Machine-learning estimates, not calculations

ML-estimated HSE06 run on 4H-SiC in P63mc, hexagonal, substitutional vanadium impurity at the silicon site next to a substitutional vanadium impurity at the silicon site (remark: shallow levels aren't counted) finished: double donor level (2+/+) above E_v = 0.45 eV
estimated HSE06 run on monoclinic HfO2 in P21/c, monoclinic, tantalum–sodium complex (Ta_Hf–Na_Hf) (remark: shallow levels aren't counted) finished: donor level (+/0) above E_v = 0.67 eV